# Predictions of a model fitted to DFT for real and hypothetical materials (not first-principles results)

ML-r²SCAN with HSE06 band edges run on LaH2–diamond(100) interface (remark: this method failed a lab check) finished: Schottky barrier to the conduction band = 4.27 eV
ML-r²SCAN with HSE06 band edges run on IrO2–O-terminated diamond(110) interface (remark: this method failed a lab check) finished: Schottky barrier to the conduction band = 3.55 eV
ML-r²SCAN with HSE06 band edges run on YSb–diamond(111) interface (remark: this method failed a lab check) finished: Schottky barrier to the conduction band = 4.02 eV
ML-r²SCAN with HSE06 band edges run on VGe2 on AlGaN2(10-10) (remark: this method failed a lab check) finished: Schottky barrier to the conduction band = 1.57 eV